intermetallic MgCu₂Pd₉ (space group P4/mmm) was studied in ML-r2SCAN, where its optical reflectivity R at 650 nm equals 68.5 %.

intermetallic V₂FeAu₂ (space group C2/m) was studied in ML-r2SCAN, where its optical reflectivity R at 650 nm equals 55.8 %.

Within ML-r2SCAN+rVV10, Ba12Zn3Ge3Te4Pd10 (space group P4/mmm) is found to have an optical reflectivity R at 650 nm of 39.6 %.

Within ML-r2SCAN, intermetallic Zn₂Mg₆Ag₃ (space group P6̄2m) is found to have an optical reflectivity R at 650 nm of 79.7 %.

Within ML-r2SCAN+rVV10, intermetallic LaGaNi (space group P2₁/m) is found to have an optical reflectivity R at 650 nm of 53.1 %.

Within ML-r2SCAN, Li₂Zn₄CuNi₆Ir₂ (space group Amm2) is found to have an optical reflectivity R at 650 nm of 63.8 %.

Within ML-r2SCAN, SrTi₇GaFePd₅ (space group Imm2) is found to have an optical reflectivity R at 650 nm of 54.0 %.

hafnium tungsten selenide (Hf₄WSe) (space group C2/m) was studied in ML-r2SCAN, where its optical reflectivity R at 650 nm equals 50.9 %.

Within ML-r2SCAN, SrMgSn6 (space group Amm2) is found to have an optical reflectivity R at 650 nm of 71.5 %.

intermetallic Sm₂Au₂Pb (space group P4₂/mnm) was studied in ML-r2SCAN, where its optical reflectivity R at 650 nm equals 59.8 %.

Within ML-r2SCAN, intermetallic CaCuPd₂Al (space group I4̄m2) is found to have an optical reflectivity R at 650 nm of 67.6 %.

strontium indium silicide (Sr₃In₂Si₃) (space group Cmcm) was studied in ML-r2SCAN, where its optical reflectivity R at 650 nm equals 45.8 %.

intermetallic TaMnAl (space group Pnma) was studied in ML-r2SCAN, where its optical reflectivity R at 650 nm equals 56.0 %.

Within ML-r2SCAN, SrIr2Sc2 (space group P4/nmm) is found to have an optical reflectivity R at 650 nm of 52.1 %.

intermetallic Ti₄RhPt₃ (space group Pm) was studied in ML-r2SCAN, where its optical reflectivity R at 650 nm equals 53.8 %.

intermetallic TaIrIn (space group P4/nmm) was studied in ML-r2SCAN, where its optical reflectivity R at 650 nm equals 55.3 %.

Within ML-r2SCAN+rVV10, Ba₅GeAt₄ (space group I4/m) is found to have an optical reflectivity R at 650 nm of 22.7 %.

La₄Y₄InGaPt (space group C2/m) was studied in ML-r2SCAN, where its optical reflectivity R at 650 nm equals 59.5 %.

Within ML-r2SCAN, zinc cobalt nitride (Zn₃Co₄N₅) (space group I4̄m2) is found to have an optical reflectivity R at 650 nm of 50.5 %.

Y₃RhIr₂LaGa₂ (space group R3m) was studied in ML-r2SCAN, where its optical reflectivity R at 650 nm equals 49.5 %.

Within ML-r2SCAN, ruthenium aluminum silicide (Ru₁₄AlSi) (space group Amm2) is found to have an optical reflectivity R at 650 nm of 70.6 %.

Within ML-r2SCAN+rVV10, Y4In2Sb4TeSe6 (space group P42/nnm) is found to have an optical reflectivity R at 650 nm of 41.3 %.

intermetallic Y₃Rh₃AlSn₂ (space group Amm2) was studied in ML-r2SCAN, where its optical reflectivity R at 650 nm equals 45.9 %.

intermetallic NiCuZnGa (space group P4mm) was studied in ML-r2SCAN, where its optical reflectivity R at 650 nm equals 57.8 %.